non-crystalline (La2O3)0.397(SiO2)0.473(Al2O3)0.13 was studied in ML-r2SCAN (remark: a learned potential made the glass), where its energy of formation per atom equals -3.4 eV per atom.
Within ML-r2SCAN+rVV10, InAl2N3 [P63mc] is found to have a valence-band hole effective mass of 1.5 m_e.
the In0.5Al0.25Ga0.25As/ZnTe0.875Se0.125 heterojunction on In0.375Al0.625Sb(001) was studied in ML-HSE06+SOC (remark: this method failed a lab check), where its conduction band offset ΔEc (positive if lower in In0.5Al0.25Ga0.25As) equals 1.0 eV.
Within ML-r2SCAN+rVV10 with HSE06 band edges, Pnma PdSi(011) on a P4/nmm Ba2OTe(001) substrate (remark: this method failed a lab check) is found to have an electron Schottky barrier of 0.7 eV.